# Machine-learning estimates for possibly hypothetical materials

Crystal & Symmetry & Case & Method & Remark & Result \\
\hline
interface of InP with Hg$_{0.125}$Zn$_{0.5625}$Cd$_{0.3125}$Se on a (001) InP substrate & - & - & ML-HSE06+SOC & this method failed a lab check & ΔE$_c$ (Hg$_{0.125}$Zn$_{0.5625}$Cd$_{0.3125}$Se relative to InP) -0.15 eV \\
TiPd$_2$C$_2$ & Immm & (011) face & ML-RPBE & - & N adsorption energy (RPBE) -0.11 eV \\